Output of a DFT surrogate for real and hypothetical materials

| Formula | Method | Remark | Result |
|---|---|---|---|
| amorphous Si75Zr17Ca8 oxynitride with 19% N | ML-r²SCAN with HSE06's shift | a learned potential made the glass; this method failed a lab check | estimated Tauc gap 4.59 eV |
| β-Ga2O3 (010)/Ni3Sn4 interface | ML-r²SCAN with HSE06 band edges | this method failed a lab check | electron barrier 0.95 eV |